Estimates for ideal, clean interfaces

- Ti2GaN(0001) grown on CaMg2Sb2(0001): ML-predicted r2SCAN+rVV10 (remark: this method failed a lab check: work of separation) work of separation 2.11 J/m^2
- MgB2(10-10) grown on SrSi6N8(010): ML-predicted r2SCAN+rVV10 (remark: this method failed a lab check: work of separation) work of separation 2.71 J/m^2
- Ga2Se3(010) grown on HgCdTe2(112) [zincblende (110)]: ML-predicted r2SCAN+rVV10 work of separation 0.34 J/m^2
- YCo5(11-21) grown on Al(110): ML-predicted r2SCAN+rVV10 work of separation 3.73 J/m^2
- Ta(110) grown on BaAgSb(0001): ML-predicted r2SCAN+rVV10 (remark: this method failed a lab check: work of separation) work of separation 0.7 J/m^2
- Ni3Ge(110) grown on VN(100): ML-predicted r2SCAN+rVV10 work of separation 2.98 J/m^2
- Ni3Sn4(001) grown on Zr2InN(0001): ML-predicted r2SCAN+rVV10 work of separation 3.8 J/m^2
- C2/m Pt3Si(11-1) on Cmc21 Si2N2O(100): ML-predicted r2SCAN+rVV10 (remark: this method failed a lab check: work of separation) work of separation 2.71 J/m^2
- YZn(100) grown on Hf3Te2(001): ML-predicted r2SCAN+rVV10 work of separation 1.61 J/m^2
- LuPd(100) grown on Ca2Sn(100): ML-predicted r2SCAN+rVV10 (remark: this method failed a lab check: work of separation) work of separation 1.62 J/m^2
- Ibam V6Si5(110) on Cmcm ZrSi2(001): ML-predicted r2SCAN+rVV10 work of separation 2.8 J/m^2
- Nb4N5(001) grown on K2PdCl4(001): ML-predicted r2SCAN+rVV10 (remark: this method failed a lab check: work of separation) work of separation 1.03 J/m^2
- Cu2WS4(001) grown on Sr2Sn(001): ML-predicted r2SCAN+rVV10 work of separation 0.75 J/m^2
- Pd(100) grown on Bi2MoO6(100): ML-predicted r2SCAN+rVV10 (remark: this method failed a lab check: work of separation) work of separation 1.3 J/m^2
- Pt(111) grown on TiRu(110): ML-predicted r2SCAN+rVV10 work of separation 5.71 J/m^2
- ZrB2(11-20) grown on In(001): ML-predicted r2SCAN+rVV10 work of separation 2.02 J/m^2
- NbIr3(110) grown on ZrTe(11-20): ML-predicted r2SCAN+rVV10 work of separation 3.45 J/m^2
- LaGa2(0001) grown on Th(111): ML-predicted r2SCAN+rVV10 work of separation 2.7 J/m^2
- Fddd SrN6(011) on Pm-3m CsPbBr3(110): ML-predicted r2SCAN+rVV10 work of separation 0.34 J/m^2
- Ca2AsI(10-14) grown on CuCl(110): ML-predicted r2SCAN+rVV10 work of separation 0.57 J/m^2
- P3121 GeO2(10-10) on F-43m BeSe(110): ML-predicted r2SCAN+rVV10 work of separation 1.83 J/m^2
- HfIr3(100) grown on HoTl(110): ML-predicted r2SCAN+rVV10 work of separation 4.14 J/m^2
- Ir(110) grown on LaMg3(110): ML-predicted r2SCAN+rVV10 work of separation 4.36 J/m^2
- RbSmSe2(0001) grown on BaSe3(100): ML-predicted r2SCAN+rVV10 work of separation 0.51 J/m^2